Machine-learning estimates, not calculations

LaTe(100)/Rh(111) was studied in estimated r²SCAN+rVV10, where its interfacial work of separation equals 2.6 J m⁻². Within estimated r²SCAN+rVV10, P21/m TiS3(001) on P-3m1 SrZn2As2(10-11) is found to have an interfacial work of separation of 0.5 J m⁻².